Estimates for ideal, clean interfaces

Pnma Rb2ZnCl4(001) on Fm-3m KBr(100)
functional: surrogate r2SCAN+rVV10
work of separation: 0.23 J/m²

F-43m ScPdSb(100) on I4/mmm K2UO4(001)
functional: surrogate r2SCAN+rVV10
work of separation: 0.67 J/m²

Pt2Ge3(201)/Mo(110) interface
functional: surrogate r2SCAN+rVV10
work of separation: 3.86 J/m²

P-42m AgIn5Se8(001) on P63/mmc InGaO3(11-20)
functional: surrogate r2SCAN+rVV10
work of separation: 0.63 J/m²